Output of a DFT surrogate for possibly hypothetical materials

Calculations on tetragonal SrTaS2N (I4cm) with ML-r²SCAN yield an effective mass of electrons of 0.3 m_e.